Machine-learning estimates for known or invented materials:

[an ML model of a dielectric-dependent hybrid with spin–orbit coupling] Y0.5Bi0.5Al0.25In0.75O3/BiScO3 on SrTiO3(001) (remark: this method failed a lab check): CBM of BiScO3 relative to Y0.5Bi0.5Al0.25In0.75O3 = -0.6 eV